Learned estimates of DFT results for known or invented materials

Crystal & Functional & Remark & ΔE$_f$ [eV atom⁻¹] \\
\hline
glassy Ag–Si–Te (14 at.% Ag, 6 at.% Si and 80 at.% Te) & ML-r2SCAN+rVV10 & a learned potential made the glass & 0.1 \\